Q: What does ML-HSE06 + spin-orbit coupling give for the Ga0.25Al0.75As/AlAs heterojunction (substrate: Si0.0625Ge0.9375(001)) (remark: this method failed a lab check)?
A: The VBO (first layer relative to the second layer) is 0.16 eV.

Q: What does ML-r²SCAN give for the (110) face of InPdTe (F-43m, No. 216)?
A: The specific surface energy is 0.41 J m⁻².